Estimates for ideal, clean interfaces

Formula	Method	Remark	Work of separation [J/m²]
film of Ta2AlC(0001) on CoB(001)	surrogate r2SCAN+rVV10	-	6.72
Al(111)/Y-terminated YB2(0001)	surrogate r2SCAN+rVV10	this method has passed no lab check, and failed one on pairs that react	2.4
film of V3Ge(111) on AuSn4(001)	surrogate r2SCAN+rVV10	-	2.88
CuZn(110)/HfGeO4(001)	surrogate r2SCAN+rVV10	this method failed a lab check: a work of adhesion's change between two substrates	0.64
P63/mmc BaAgSb(10-10) on F-43m CdTe(110)	surrogate r2SCAN+rVV10	-	0.67
Fm-3m ThO2(111) on Pnma SnSe(100)	surrogate r2SCAN+rVV10	-	0.46
Bi(0001)/NaF(001)	surrogate r2SCAN+rVV10	this method failed a lab check: a work of adhesion's change between two substrates	0.18
film of TbMg(100) on TaSi2(10-11)	surrogate r2SCAN+rVV10	-	3.2
P63/mmc NiAs(10-11) on Pm-3m LuPd(110)	surrogate r2SCAN+rVV10	-	2.84
film of YGa2(0001) on Ta2Ni(110)	surrogate r2SCAN+rVV10	-	3.61
film of YH2(111) on LaMg2(110)	surrogate r2SCAN+rVV10	-	1.24
AgMg(110)/W-terminated WC(0001)	surrogate r2SCAN+rVV10	this method has passed no lab check, and failed one on pairs that react	3.14